Q: What does ML-r²SCAN shifted to the HSE06 gap give for monoclinic CaRb3F7 [Cm]?
A: The coefficient of direct absorption for 589 nm light is 0.0 per μm.